Machine-learning estimates, not calculations

{"formula": "wurtzite ZnO", "case": "1NN complex of the Ni-on-Zn substitution with the Ni_i defect", "xc": "ML-HSE06", "pair binding energy at total charge 0 [eV]": 0.35}
{"formula": "2H-WSe2", "case": "interstitial Ni and Zn substituting for W side by side", "xc": "ML-estimated HSE06", "remark": "shallow levels aren't counted", "CBM-referenced depth of ε(+1/0) [eV]": 1.45}
{"formula": "wurtzite BeO", "sg": "P63mc", "case": "1NN complex of Mo occupying one Be site with La on the Be sublattice", "xc": "ML-predicted HSE06", "remark": "shallow levels aren't counted", "position of the 0/-1 level above the VBM [eV]": 7.53}
{"formula": "SiGe, ordered as zinc blende (the real alloy is random)", "case": "C atom occupying a Ge site paired with interstitial Si", "xc": "ML-HSE06", "fixed-charge binding energy for C_Ge(0) + Si_i(0) → C_Ge–Si_i(0) [eV]": 1.25}
{"formula": "InP", "sg": "F-43m", "case": "-3 state of the interstitial N atom, zinc-blende", "xc": "ML-estimated r2SCAN", "kinetic barrier to long-range diffusion [eV]": 1.65}
{"formula": "low quartz (SiO2)", "case": "complex of aluminum at a silicon site and scandium on the silicon site", "xc": "estimated HSE06", "fixed-charge binding energy for Al_Si(0) + Sc_Si(+1) → Al_Si–Sc_Si(+1) [eV]": 0.95}
{"formula": "rutile GeO2", "sg": "P42/mnm", "case": "Ca substituting for Ge and substitutional La on the Ge site on neighbouring sites", "xc": "ML-HSE06", "remark": "shallow levels aren't counted", "energy of the -1/-2 transition below the conduction band bottom [eV]": 2.01}
{"formula": "β-Ga2O3", "case": "extra, interstitial lithium atom beside yttrium on the gallium site", "xc": "surrogate HSE06", "binding energy in the neutral charge state [eV]": 0.07}